ML estimates (not first-principles results)

Cs4Bi2O5 in P-3m1, #164 by ML-r2SCAN+rVV10 => heat of formation -1.51 eV atom⁻¹
NaTa0.25Sb0.75O3/K0.5Na0.5Ta0.25Nb0.75O3 heterojunction (substrate: PbTi0.5Ge0.5O3(001)) by an ML model of a dielectric-dependent hybrid with spin–orbit coupling (remark: this method failed a lab check) => valence-band edge of the first layer above that of the second layer -0.59 eV
Al0.9375Ga0.0625As0.25P0.75/Ge heterojunction (substrate: GaSb(001)) by ML-HSE06 with spin–orbit coupling (remark: this method failed a lab check) => valence-band edge of the first layer above that of the second layer -1.08 eV
Ti2Ni9Cu in P4/mmm, #123, copper–nickel anti-site defect pair, charge: 0 by ML-r2SCAN meta-GGA => antisite pair formation energy (nearby sites) -0.17 eV